- a-(Ta2O5)0.244(Al2O3)0.237(MgO)0.341(SiO2)0.178: ML-HSE06 (remark: a learned potential made the glass) estimated electronic band gap taking tail states into account 5.08 eV
- zirconium carbide (Zr6C5) (C2/c, monoclinic), (11-3) surface: ML-RPBE DFT (RPBE) adsorption energy for H* -0.94 eV
- Ca8Sn3GeO16 (P-1), (010) surface: ML-r2SCAN ionisation energy 5.17 eV
- hafnium titanium nitride (Hf2TiN3) (P-3m1, trigonal), (01-14) surface: ML-r2SCAN work function 2.27 eV
- Al0.9375Ga0.0625Sb/Zn0.625Mg0.375Te on InP(001): ML-HSE06 + spin-orbit coupling (remark: this method failed a lab check) valence band discontinuity ΔE_v (positive if higher in Al0.9375Ga0.0625Sb) 0.72 eV
- Mn2Cr3SbSe3 (P213, cubic), (100) surface: ML-r2SCAN *COOH adsorption energy ΔE from r2SCAN -1.05 eV
- La6Mg5Pd (Cmmm): ML-r2SCAN intraband plasma frequency 2.60 eV
- a-Ge8Sb19Se17S56 (at.%): an ML model of a learned potential mass density 3.59 g/cc